Surrogate-model predictions

Q: What does surrogate HSE06 give for an As dopant on a Si site complexed with an Y dopant on a Si site in 4H-carborundum in P6_3mc, No. 186?
A: The binding energy (positive if they attract) (Fermi level at the valence band's top) is 0 eV.

Task: estimate the ML-predicted HSE06 result for a Sc dopant on an In site complexed with a Sn dopant on an In site in bixbyite indium sesquioxide in Ia-3, No. 206.
Answer: binding energy (positive if they attract) (Fermi level at the conduction band's bottom) 0.03 eV

Q: What does ML-r2SCAN give for S diffusing interstitially in zinc-blende cadmium(II) telluride (neutral charge state)?
A: The migration barrier is 0.57 eV.

Task: estimate the ML-estimated HSE06 result for a F dopant on an O site complexed with a Mo dopant on a Si site in sinoite (disilicon dinitride oxide).
Answer: binding energy (positive if they attract) (F_O(0) + Mo_Si(0) → F_O–Mo_Si(0)) 1.8 eV

Task: estimate the ML-predicted HSE06 result for a Fe dopant on a Cu site complexed with an interstitial H atom in cuprite (dicopper oxide).
Answer: binding energy (positive if they attract) (Fermi level at the valence band's top) -0.41 eV

Task: estimate the ML-HSE06 result for a Li dopant on a Hf site complexed with a Li dopant on a Hf site in monoclinic hafnium dioxide.
Answer: binding energy (positive if they attract) (Li_Hf(-1) + Li_Hf(0) → Li_Hf–Li_Hf(-1)) 1.3 eV

Task: estimate the ML-HSE06 result for a Li dopant on an Al site complexed with a Li dopant on an Al site in α-aluminium oxide.
Answer: binding energy (positive if they attract) (Fermi level at the conduction band's bottom) -1.89 eV

Task: estimate the ML-predicted r2SCAN result for Vac_Be-mediated Cu_Be diffusion in wurtzite beryllia (2- charge state).
Answer: migration barrier 1.92 eV

Q: What does surrogate HSE06 give for C on N's site next to Si on B's site in BN in F-43m (remark: shallow levels aren't counted)?
A: The transition level above valence band (+1/0) is 0.26 eV.

Q: What does surrogate HSE06 give for a Ba dopant on a Zr site complexed with a Mg dopant on a Zr site in monoclinic zirconium oxide?
A: The binding energy (positive if they attract) (between neutral defects) is 1.62 eV.

Q: What does ML-estimated HSE06 give for vanadium diffusing interstitially in rutile germanium oxide (2+ charge state)?
A: The migration barrier is 1.26 eV.

Q: What does ML-estimated HSE06 give for an interstitial Na atom complexed with an interstitial vanadium atom in cubic gallium(III) antimonide (remark: shallow levels aren't counted)?
A: The transition level above valence band (+2/+1) is 0.4 eV.